Machine-learning estimates, not calculations

{"compound": "HfZrO4", "space_group": "Pc", "system": "Ti on Zr's site next to Y on Zr's site, an ordered alloy", "method": "estimated HSE06", "remark": "shallow levels aren't counted", "0/-1 level, VBM-referenced [eV]": 0.72}
{"compound": "α-Al2O3", "system": "one Mn atom in an interstitial position and one N atom in place of a host O atom side by side", "method": "ML-predicted HSE06", "remark": "shallow levels aren't counted", "energy of the +4/+3 transition above the valence band top [eV]": 0.11}
{"compound": "monoclinic HfO2", "space_group": "P21/c", "system": "nearest-neighbor pair of a Si_O substitution and a Sc_Hf substitution", "method": "ML-HSE06", "remark": "shallow levels aren't counted", "transition level above valence band (+3/+1) [eV]": 2.93}
{"compound": "4H-SiC", "space_group": "P63mc", "system": "Bi on C's site next to vanadium (V, which isn't a vacancy) on C's site", "method": "ML-predicted HSE06", "remark": "shallow levels aren't counted", "E(+/2+) - E_VBM [eV]": 1.55}